## sodium(110)/Sr-terminated orthorhombic perovskite-type strontium zirconate (010)
ML-r2SCAN+rVV10 results
remark: this method failed a lab check
work of adhesion (limited to the metal's work of cohesion): 0.50 J/m2

## CuAu(101)/cubic perovskite-type potassium tantalate (110)
ML-r2SCAN+rVV10 results
remark: this method failed a lab check
work of adhesion (limited to the metal's work of cohesion): 0.7 J/m2

## Ga(010) on VC(001) (rock salt structure)
ML-r2SCAN+rVV10 results
remark: this method failed a lab check
work of adhesion (limited to the metal's work of cohesion): 1.5 J/m2

## Zr(0001) on Al2O3(11−20) (corundum structure)
ML-r2SCAN+rVV10 results
remark: this method failed a lab check
work of adhesion (limited to the metal's work of cohesion): 2.5 J/m2